Estimated by a model fitted to DFT

We ran ML-predicted r²SCAN+rVV10 on LiPd(10-10) grown on silver aluminate (10-10) (remark: this method failed a lab check: work of separation) and found that its work of separation is 1.5 J/m².
When Pnma CoB(110) on Pnma SrNbO3(010) is calculated with ML-predicted r²SCAN+rVV10, the work of separation is 2.8 J/m².
We ran ML-predicted r²SCAN+rVV10 on P63/mmc Mo2GaC(0001) on Fddd TiSi2(001) and found that its work of separation is 4.8 J/m².
When Fd-3m YPt2(100) on Pbcn Rh2O3(100) is calculated with ML-predicted r²SCAN+rVV10 (remark: this method failed a lab check: work of separation), the work of separation is 3.2 J/m².
When strontium(0001) grown on vanadium monoboride (010) is calculated with ML-predicted r²SCAN+rVV10, the work of separation is 2.2 J/m².
When dititanium nitride (210) grown on GaO2H(100) is calculated with ML-predicted r²SCAN+rVV10 (remark: this method failed a lab check: work of separation), the work of separation is 2.4 J/m².
We ran ML-predicted r²SCAN+rVV10 on nickel disilicide (111) grown on Gd2BiO2(001) and found that its work of separation is 2.4 J/m².
When hexagonal cobalt(10-11) grown on Te2SO7(110) is calculated with ML-predicted r²SCAN+rVV10 (remark: this method failed a lab check: work of separation), the work of separation is 1.6 J/m².
When osmium(0001) grown on magnesium iodide (0001) is calculated with ML-predicted r²SCAN+rVV10 (remark: this method failed a lab check: work of separation), the work of separation is 0.4 J/m².
When LaGa2(0001) grown on Bi2GeTe4(0001) is calculated with ML-predicted r²SCAN+rVV10 (remark: this method failed a lab check: work of separation), the work of separation is 2 J/m².
We ran ML-predicted r²SCAN+rVV10 on indium tantalate (110) grown on rhombohedral lanthanum aluminate (10-14) and found that its work of separation is 2.2 J/m².
We ran ML-predicted r²SCAN+rVV10 on tantalum monoboride (010) grown on lithium zinc nitride (110) (remark: this method failed a lab check: work of separation) and found that its work of separation is 3.9 J/m².
When rubidium azide (100) grown on tin disulfide (0001) is calculated with ML-predicted r²SCAN+rVV10, the work of separation is 0.3 J/m².
We ran ML-predicted r²SCAN+rVV10 on the potassium(110)–molybdenum disilicide-structured tungsten disilicide (101) interface (remark: this method has passed no lab check, and failed one on pairs that react) and found that its work of separation is 1.3 J/m².
When P-421m BaSe3(101) on Fm-3m Na2Se(111) is calculated with ML-predicted r²SCAN+rVV10, the work of separation is 0.4 J/m².
When YPd3(100) grown on Ba5Ta4O15(0001) is calculated with ML-predicted r²SCAN+rVV10 (remark: this method failed a lab check: work of separation), the work of separation is 1.1 J/m².
We ran ML-predicted r²SCAN+rVV10 on NbRu(111) grown on PrMg(100) and found that its work of separation is 3.6 J/m².
We ran ML-predicted r²SCAN+rVV10 on P6/mmm MgB2(10-11) on F-43m CdSe(100) (remark: this method failed a lab check: work of separation) and found that its work of separation is 1.1 J/m².
When Pa-3 MgSe2(110) on I4/mmm Ba2ZrO4(110) is calculated with ML-predicted r²SCAN+rVV10, the work of separation is 1.1 J/m².
When Ti2AlC(0001) grown on rhenium(10-11) is calculated with ML-predicted r²SCAN+rVV10, the work of separation is 5.8 J/m².
We ran ML-predicted r²SCAN+rVV10 on dysprosium dihydride (111) grown on bismuth triiodide (0001) (remark: this method failed a lab check: work of separation) and found that its work of separation is 0.7 J/m².
When titanium aluminide (101) grown on lanthanum indate (110) is calculated with ML-predicted r²SCAN+rVV10 (remark: this method failed a lab check: work of separation), the work of separation is 2.8 J/m².
When Mn2Au(001) grown on tantalum diboride (10-11) is calculated with ML-predicted r²SCAN+rVV10, the work of separation is 3.5 J/m².
When ScPd3(110) grown on indium phosphide (110) is calculated with ML-predicted r²SCAN+rVV10 (remark: this method failed a lab check: work of separation), the work of separation is 2.5 J/m².